Surrogate-model predictions (not calculations):

| formula | functional | remark | effective work function of the metal on the dielectric [eV] |
|---|---|---|---|
| Tc3Ir on amorphous HfO2 with 2 O/nm² between them | ML-DFT-r2SCAN | a learned potential made the glass; this method failed a lab check | 4.45 |
| amorphous zirconia–CdFe interface | ML-DFT-r2SCAN | a learned potential made the glass; this method failed a lab check | 3.87 |
| amorphous zirconia–Ru₃Ba interface | ML-DFT-r2SCAN | a learned potential made the glass; this method failed a lab check | 3.57 |
| amorphous hafnium silicate–AuRu interface | ML-DFT-r2SCAN | a learned potential made the glass; this method failed a lab check | 4.93 |
| amorphous silica–BeTi interface | ML-DFT-r2SCAN | a learned potential made the glass; this method failed a lab check | 3.74 |
| amorphous silica–Sr₃Al interface | ML-DFT-r2SCAN | a learned potential made the glass; this method failed a lab check | 2.85 |
| amorphous alumina–Pt₃Ca interface | ML-DFT-r2SCAN | a learned potential made the glass; this method failed a lab check | 3.94 |
| Re3Hf on amorphous Al2O3 with 4.5 O/nm² between them | ML-DFT-r2SCAN | a learned potential made the glass; this method failed a lab check | 4.28 |
| amorphous zirconia–crystalline Tc₃Ru interface, with 7 O/nm² at the interface | ML-DFT-r2SCAN | a learned potential made the glass; this method failed a lab check | 5.00 |
| crystalline MnHfC2 on amorphous HfO2 | ML-DFT-r2SCAN | a learned potential made the glass; this method failed a lab check | 4.33 |
| amorphous alumina–titanium trialuminide interface, with 2 O/nm² at the interface | ML-DFT-r2SCAN | a learned potential made the glass; this method failed a lab check | 3.72 |
| FeW on amorphous HfO2 | ML-DFT-r2SCAN | a learned potential made the glass; this method failed a lab check | 4.02 |
| amorphous alumina–BaTi interface, with 2 O/nm² at the interface | ML-DFT-r2SCAN | a learned potential made the glass; this method failed a lab check | 3.10 |
| amorphous zirconia–crystalline ScTaC₂ interface, with 2 O/nm² at the interface | ML-DFT-r2SCAN | a learned potential made the glass; this method failed a lab check | 3.60 |
| amorphous alumina–Re₃Ta interface | ML-DFT-r2SCAN | a learned potential made the glass; this method failed a lab check | 4.09 |
| amorphous silica–PtTi interface | ML-DFT-r2SCAN | a learned potential made the glass; this method failed a lab check | 3.96 |
| amorphous zirconia–crystalline IrMo interface | ML-DFT-r2SCAN | a learned potential made the glass; this method failed a lab check | 4.37 |
| amorphous silica–AuBa interface | ML-DFT-r2SCAN | a learned potential made the glass; this method failed a lab check | 2.86 |
| amorphous silica–Co₃V interface | ML-DFT-r2SCAN | a learned potential made the glass; this method failed a lab check | 4.22 |
| amorphous alumina–Ni₃Au interface, with 2 O/nm² at the interface | ML-DFT-r2SCAN | a learned potential made the glass; this method failed a lab check | 5.06 |
| amorphous alumina–Zr₃W interface, with 4.5 O/nm² at the interface | ML-DFT-r2SCAN | a learned potential made the glass; this method failed a lab check | 3.61 |
| crystalline Os3Tc on amorphous ZrO2 | ML-DFT-r2SCAN | a learned potential made the glass; this method failed a lab check | 4.48 |
| amorphous hafnium oxide–crystalline Ta₃ScN₄ interface | ML-DFT-r2SCAN | a learned potential made the glass; this method failed a lab check | 4.08 |
| amorphous zirconia–crystalline Hf₃TaN₄ interface | ML-DFT-r2SCAN | a learned potential made the glass; this method failed a lab check | 4.08 |